Surrogate-model predictions

Compound; Space group; Case; Functional; Remark; Result
monoclinic HfO2; P21/c; interstitial Ni beside In replacing a Hf atom; surrogate HSE06; shallow levels aren't counted; thermodynamic charge transition level (+1/0) from the valence band 2.51 eV
wurtzite ZnO; -; F_i defect and the In_Zn substitutional defect on neighbouring sites; estimated HSE06; shallow levels aren't counted; depth of the +1/0 level below the CBM 2.51 eV